Surrogate-model predictions

crystal, theory, remark, work of separation W_sep [J m⁻²]
Fm-3m aluminum(111)/Pbam Ti9Se2(010), surrogate r2SCAN+rVV10, -, 2.04
Fm-3m copper(111)/P4/nmm barium hydride chloride (101), surrogate r2SCAN+rVV10, this method failed a lab check: work of separation, 0.77
P6/mmm ZrB2(0001) on P6/mmm NbAu2(10-10), surrogate r2SCAN+rVV10, -, 6.31
P42/mnm iridium oxide (100)/Fm-3m cobalt disilicide (110), surrogate r2SCAN+rVV10, -, 3.68
I41md niobium phosphide (001)/Fm-3m nickel oxide (100), surrogate r2SCAN+rVV10, this method failed a lab check: work of separation, 1.6
Fm-3m platinum(110)/F-43m gallium antimonide (100), surrogate r2SCAN+rVV10, this method failed a lab check: work of separation, 3.26
P-6m2 tantalum nitride (10-10)/P42/mnm CoGa3(001), surrogate r2SCAN+rVV10, -, 2
Fd-3m LaRu2(100) on F-43m ScNiBi(100), surrogate r2SCAN+rVV10, this method failed a lab check: work of separation, 2.51
Pm-3m HoRh(110)/P63mc copper(I) iodide (10-10), surrogate r2SCAN+rVV10, this method failed a lab check: work of separation, 1.42
Pm-3m scandium trialuminide (111)/P21/c molybdenum dioxide (10-1), surrogate r2SCAN+rVV10, -, 2.8
Im-3m molybdenum(100)/Pnma titanium monoboride (001), surrogate r2SCAN+rVV10, -, 7.09
I-42d zinc germanium phosphide (101)/C2/m zinc pyrovanadate (110), surrogate r2SCAN+rVV10, -, 0.61
Pnma ZrPtGe(100) on P63/mmc Os(10-10), surrogate r2SCAN+rVV10, -, 4.76
P63/mcm Ti5Si3(10-11) on R-3m RbLuSe2(0001), surrogate r2SCAN+rVV10, this method failed a lab check: work of separation, 0.45
P-6m2 molybdenum phosphide (10-11)/P4mm barium titanate (110), surrogate r2SCAN+rVV10, this method failed a lab check: work of separation, 1.62
P4/mmm platinum manganese (110)/Pmmn copper monotelluride (001), surrogate r2SCAN+rVV10, -, 1.29
Sr(001) on Pt-ended PtCoO2(0001) (delafossite structure), surrogate r2SCAN+rVV10, "this method has passed no lab check, and failed one on pairs that react", 3.33
P42/mnm ruthenium dioxide (110)/P-4m2 InGaSb2(001) [zincblende (100)], surrogate r2SCAN+rVV10, this method failed a lab check: work of separation, 1.6
R-3c Ni3C(01-12) on I-42d SiO2(101), surrogate r2SCAN+rVV10, this method failed a lab check: work of separation, 2.29
Fm-3m triiron aluminide (100)/Im-3m tungsten(110), surrogate r2SCAN+rVV10, -, 4.82
Pnma chrome carbide (101)/P63/mmc AuSn(10-10), surrogate r2SCAN+rVV10, -, 2.21
R-3m Bi(0001) on P21/m ZrTe3(10-1), surrogate r2SCAN+rVV10, -, 0.4
C2/c calcium dialuminate (110)/Cmcm indium vanadate (011), surrogate r2SCAN+rVV10, -, 1.5
VSi-terminated trivanadium silicide (001)/rhodium(001) interface, surrogate r2SCAN+rVV10, "this method has passed no lab check, and failed one on pairs that react", 5.82
Pa-3 palladium diarsenide (100)/Fd-3m dititanium carbide (100), surrogate r2SCAN+rVV10, -, 2.72
Fd-3m gadolinium titanate (100)/P-421m barium trisulfide (001), surrogate r2SCAN+rVV10, -, 0.94
Cmcm BaPd(010)/P-3m1 BaMg2P2(0001), surrogate r2SCAN+rVV10, this method failed a lab check: work of separation, 0.71
P63/mmc Pt2Si3(0001)/R-3c calcium carbonate (0001), surrogate r2SCAN+rVV10, this method failed a lab check: work of separation, 0.84
I-42m copper cadmium tin sulfide (001)/Pca21 hafnium oxide (100), surrogate r2SCAN+rVV10, -, 0.45
P6/mmm CoSn(10-10)/Fm-3m gold(100), surrogate r2SCAN+rVV10, -, 2.56
P4/mmm MnIr(110) on F-43m ScPdSb(110), surrogate r2SCAN+rVV10, this method failed a lab check: work of separation, 3.13
Fm-3m cobalt(100)/Fm-3m Co2MnAl(111), surrogate r2SCAN+rVV10, -, 4.98